Learned estimates of DFT results for known or invented materials (not calculations).

ML-DFT-r2SCAN run on TiCaN2 in P4/nmm finished: static relative permittivity = 27.9
ML-r²SCAN+rVV10 with HSE06 band edges run on Mg3Sb2(0001)/KAuO2(001) heterointerface finished: VBO (Mg3Sb2 relative to KAuO2) = 1.94 eV
ML-r²SCAN+rVV10 run on Sr(111) deposited on spinel-type MgAl2O4(001) (remark: this method failed a lab check) finished: reversible work per unit area to separate the interface into two free surfaces = 0.58 J/m²
ML-r²SCAN+rVV10 run on 1L-BiOCl contacted by TiSe2 finished: work of adhesion W_adh for rigid separation = 0.22 J/m²
ML-r²SCAN+rVV10 run on Cs2Sn2(NH3) in P21/c finished: m_h = 1.01 m_0
an ML model of a dielectric-dependent hybrid + SOC run on PbHf0.25Ge0.75O3/LaAl0.5Sc0.5O3 on a (001) Ca0.5Pb0.5Zr0.5Ge0.5O3 substrate (remark: this method failed a lab check) finished: CBO (LaAl0.5Sc0.5O3 relative to PbHf0.25Ge0.75O3) = 2.48 eV
ML-DFT-r2SCAN run on ordered Hg0.5Cd0.5O in R-3m, (10-14) face, from the bulk band edges finished: E_vac − E_VBM = 5.62 eV
ML-r²SCAN+rVV10 with HSE06 band edges run on P4/nmm AgLaOS(001) on Fm-3m Xe(111) finished: VBO (AgLaOS relative to Xe) = 3.70 eV